Machine-learning estimates, not calculations

Interstitial Na next to interstitial vanadium (V, which isn't a vacancy) in diamond-cubic Ge (Fd-3m) was studied in ML-estimated HSE06 hybrid DFT (remark: shallow levels aren't counted), where its trap level Et − Ev (2+/1+) equals 0.36 eV.

A nearest-neighbor pair of an extra, interstitial F atom and an As atom occupying an O site in bixbyite In2O3 was studied in ML-estimated HSE06 (remark: shallow levels aren't counted), where its ε(0/-2) − E_V equals 2.49 eV.